NbN on 3C-SiC(110) was studied in ML-DFT-r2SCAN, where its interface energy equals 0.75 J/m².
the hexagonal Nb2AlC(0001)/orthorhombic YAlO3(001) interface was studied in ML-r2SCAN+rVV10 with HSE06 band edges (remark: this method failed a lab check), where its electron barrier equals 2.84 eV.
Within ML-r2SCAN+rVV10 with HSE06 band edges, the tetragonal NbAs(001)/hexagonal WS2(0001) interface (remark: this method failed a lab check) is found to have an electron barrier of 0.64 eV.
Within ML-r2SCAN+rVV10, a TiN(001)/B-ended CuAl2-structured Ta2B(001) stack (remark: this method failed a lab check) is found to have a work of separation of 2.67 J/m².